Estimates for ideal, clean interfaces

formula	functional	remark	work of separation per unit area [J/m^2]
Pnma Cr3C2(001) on P4/mmm MnPt(110)	surrogate r²SCAN+rVV10	-	4.2
Ti(0001)/TiNiSn(110)	surrogate r²SCAN+rVV10	this method failed a lab check: work of separation	3.9
Pnma Ni2Si(100) on P-62m TaN(10-10)	surrogate r²SCAN+rVV10	-	3.9
LiBr(110)/Si(111)	surrogate r²SCAN+rVV10	-	0.7
Pd(110)/La4O4Se3(100)	surrogate r²SCAN+rVV10	this method failed a lab check: work of separation	1.4
I4/mmm Y2BiO2(001) on R-3m Bi(0001)	surrogate r²SCAN+rVV10	-	1.5
Bi2Ir2O7(111)/RbN3(100)	surrogate r²SCAN+rVV10	this method failed a lab check: work of separation	0.6
Pt(111)/cubic TaN(100)	surrogate r²SCAN+rVV10	-	4.3
Sr(10-10)/FeNi3(111)	surrogate r²SCAN+rVV10	-	2.3
ScRh3(100)/Al(110)	surrogate r²SCAN+rVV10	-	5.4
Na2Se(111)/orthorhombic BaTiO3(010)	surrogate r²SCAN+rVV10	-	0.4
P63/mmc Nb2GaC(10-10) on Cmcm BaZnOS(110)	surrogate r²SCAN+rVV10	this method failed a lab check: work of separation	1.9
Fm-3m Co2MnGe(111) on Pm-3m ScPt3(100)	surrogate r²SCAN+rVV10	-	4.5
Dy(0001)/PtSn2(110)	surrogate r²SCAN+rVV10	-	2.6
Y4C5(100)/Ge4As2Te7(0001)	surrogate r²SCAN+rVV10	this method failed a lab check: work of separation	1.2
Ta3B2(110)/TiTc(100)	surrogate r²SCAN+rVV10	-	5.6
Cu3Ge(001)/NiSi3P4(100)	surrogate r²SCAN+rVV10	this method failed a lab check: work of separation	1.4
Pm-3m CsCl(110) on P-4m2 InGaP2(112) [zincblende (110)]	surrogate r²SCAN+rVV10	-	0.4
HfRu(100)/LaZn(110)	surrogate r²SCAN+rVV10	-	3.9
Ir3Si4(100)/Rh(111)	surrogate r²SCAN+rVV10	-	4.4
I4/mmm Ba4As2O(001) on R-3 ZnPtF6(01-12)	surrogate r²SCAN+rVV10	-	1.5
P4/nmm AcOCl(001) on P42/mnm GeO2(100)	surrogate r²SCAN+rVV10	-	0.9
Nb2C(201)/AlN(10-10)	surrogate r²SCAN+rVV10	this method failed a lab check: work of separation	2.7
NiS(02-21)/PtAs2(110)	surrogate r²SCAN+rVV10	this method failed a lab check: work of separation	1.5
P3121 GeO2(10-10) on R-3 NaBiO3(0001)	surrogate r²SCAN+rVV10	-	0.7
TiSe2(0001)/ThN(111)	surrogate r²SCAN+rVV10	-	3
ScAl3(111)/TaN(10-10) [P-6m2]	surrogate r²SCAN+rVV10	-	2.1
Ru(0001)/RbLuSe2(0001)	surrogate r²SCAN+rVV10	this method failed a lab check: work of separation	0.4
Pt2B(0001)/Sc3InN(110)	surrogate r²SCAN+rVV10	-	3.2
TaP(001)/hexagonal C(0001)	surrogate r²SCAN+rVV10	-	1.7
Fm-3m ScS(100) on P42/nmc ZrO2(001)	surrogate r²SCAN+rVV10	this method failed a lab check: work of separation	1.8
Nb3Se4(11-20)/GeS(100)	surrogate r²SCAN+rVV10	this method failed a lab check: work of separation	0.4